CrGaB in No. 63
functional: ML-DFT (r2SCAN)
ρ(300 K): 30.2 μΩ cm

Ce3SiSe2 in Immm
functional: ML-DFT (r2SCAN)
ρ(300 K): 35.6 μΩ cm

Tb6Sc3Ni12Ir2 in No. 194
functional: ML-DFT (r2SCAN)
ρ(300 K): 82 μΩ cm

HfPd4Zn2Ga in No. 123
functional: ML-PBEsol + SOC
ρ(300 K): 24.6 μΩ cm

AgCa2 in No. 164
functional: ML-DFT (r2SCAN)
ρ(300 K): 14.7 μΩ cm

LaFe2Bi2 in No. 139
functional: ML-DFT (r2SCAN)
ρ(300 K): 98 μΩ cm

NbReCo in Imma
functional: ML-PBEsol + SOC
ρ(300 K): 72 μΩ cm

InCu3MoW3O12 in No. 35
functional: ML-DFT (r2SCAN)
ρ(300 K): 62 μΩ cm

ThTi in Cmcm
functional: ML-PBEsol + SOC
ρ(300 K): 64 μΩ cm

LaPd2Sr2 in No. 139
functional: ML-DFT (r2SCAN)
ρ(300 K): 36.2 μΩ cm

LaAuSn in No. 194
functional: ML-DFT (r2SCAN)
ρ(300 K): 70 μΩ cm

Nb4N5 in No. 87
functional: ML-PBEsol + SOC
ρ(300 K): 65 μΩ cm